1. cubic TiCoSb (100)/cubic BaSnO$_3$ (110), lattice match 3: ML-r2SCAN+rVV10 (remark: this method failed a lab check) ideal work of separation 2.23 J/m^2
2. TiVSi in Pnma: ML-r2SCAN E$_f$ -0.72 eV atom⁻¹
3. amorphous Al-B-O-N (cation ratio Al:B = 52:48, N/(N+O) = 0.19): ML-r2SCAN+rVV10 (remark: a learned potential made the glass) E$_{form}$ -2.51 eV atom⁻¹
4. TiPaO$_4$ (100) in I4$_1$md: ML-RPBE RPBE adsorption energy of C 4.10 eV
5. ZnWN$_2$ in P6$_3$/mmc, vanadium substitutional on W: ML-r2SCAN with HSE06 band edges (remark: further charges may be stable) transition level ε(0/−) measured from the VBM 0.00 eV
6. amorphous Hf0.7Ga0.3O1.85 on Ge: ML-r2SCAN with hybrid band edges (remark: a learned potential made the glass; this method failed a lab check) electron barrier height 2.31 eV
7. Bi$_2$Mo$_2$O$_7$(TeO$_3$)$_2$ in P-1: ML-r2SCAN m$_h$* 3.07 m0
8. TmSiTe3 in P-31m, (0001) surface: ML-r2SCAN (remark: 4f levels left out) VBM depth below vacuum 5.89 eV
9. Y$_8$ZnS$_6$Br (20-1) in C2/m: ML-r2SCAN work function φ 2.71 eV
10. Ba$_6$Ca$_2$MnFe$_7$O$_{24}$ in Cmm2: ML-r2SCAN+U predicted energy gap 0.00 eV
11. CdTh$_5$S$_4$ in Cc: ML-r2SCAN elastic shear modulus 36.9 GPa
12. Ag$_2$MgGeSeS$_3$ in Cm: ML-r2SCAN bulk elastic modulus 58 GPa
13. NbPt2 on diamond(111): ML-r2SCAN with HSE06 band edges (remark: this method failed a lab check) n-type Schottky barrier height 4.17 eV
14. SrHf$_2$Ta$_4$N$_{10}$ in Amm2, Hf vacancy hopping, ion charge: 3, path: the easiest: ML-r2SCAN on a learned potential's paths migration energy ΔE$_m$ 2.96 eV
15. junction between La$_{0.5}$Bi$_{0.5}$ScO$_3$ and CaHfO$_3$ on a (001) SrHf$_{0.5}$Ti$_{0.5}$O$_3$ substrate: an ML model of a dielectric-dependent hybrid with spin–orbit coupling (remark: this method failed a lab check) conduction-band offset (second layer minus the first layer) 1.75 eV
16. TiRh$_2$Zn in Fm-3m: ML-r2SCAN elastic shear modulus 97 GPa
17. a-SiO$_2$/a-HfO$_2$ interface with Cs–Mg oxide interlayer (cation ratio 50:50, total cation dose 10.9×10¹⁴ cm⁻²): ML-r2SCAN (remark: a learned potential made the glass; this method failed a lab check; the HfO2 is largely crystalline) V$_t$ shift -1.381 V
18. amorphous Co47P41La12: ML-r2SCAN (remark: a learned potential made the glass) density ρ 6.47 g/cc
19. ZnAl3SnP5 in P1, neutral Al vacancy, Al-rich: ML-r2SCAN formation energy 4.92 eV
20. Y$_5$HfN$_6$ (20-1) in C2/m: ML-PBEsol γ$_{surf}$ 1.54 J/m^2
21. CuH$_8$C$_{10}$O$_4$F$_6$ (122) in P-1: ML-r2SCAN+rVV10 γ$_{surf}$ 0.15 J/m^2
22. Gd$_3$Ni$_6$Si$_2$ in Im-3m: ML-r2SCAN predicted energy gap 0.00 eV
23. Y4MgRh2Cu in P-4: ML-r2SCAN bulk elastic modulus 77 GPa
24. V$_3$AlB$_4$ (112) in Pmmm: ML-RPBE RPBE adsorption energy of O -1.45 eV